Predictions of a model fitted to DFT for real and hypothetical materials

With ML-r2SCAN with HSE06 band edges, we obtain for a substitutional S impurity at the P site (S_{P}) in monoclinic beryllium phosphide (BeP₂) (space group #15) (remark: further charges may be stable) an acceptor ionization energy (0/-1) of 1.41 eV. Calculations on a Ti₀.₉Hf₀.₁O₁.₂₂N₀.₅₂/SiGe₃ stack with ML-r2SCAN with hybrid band edges (remark: a learned potential made the glass; this method failed a lab check) yield a conduction-band offset ΔEc (insulator relative to the semiconductor) of 0.45 eV. With ML-r²SCAN, we obtain for rhombohedral Ca₉HfMn₂Ga₃Pt₃₃ (space group #160) a plasma energy ħω_p of 2.94 eV. With ML-r2SCAN with HSE06 band edges, we obtain for a Ba-on-Hf antisite (Ba_{Hf}) in rhombohedral barium hafnium nitride (BaHfN₂) (space group #166) (growth conditions giving the lowest defect formation energy) (remark: further charges may be stable) a defect formation energy at mid-gap of 4.12 eV.